Surrogate-model predictions:

Calculations on BaSb$_{2}$O$_{4}$ (space group No. 57) with ML-r²SCAN shifted to the HSE06 gap yield a Δn at 589 nm of 0.114.
With ML-r2SCAN, we obtain for Ti$_{5}$Ru$_{4}$B$_{4}$ (titanium ruthenium boride) (space group No. 87) a mean interband ε″ (800–2500 nm) of 36.5.